Na2AgPSe4 [I-4]
functional: ML-r2SCAN+rVV10
predicted lowest direct bandgap including spin-orbit interaction: 1.55 eV

Ge₃Te₂S [C2/m]
functional: ML-hybrid DFT (HSE06)
predicted lowest direct bandgap including spin-orbit interaction: 0.42 eV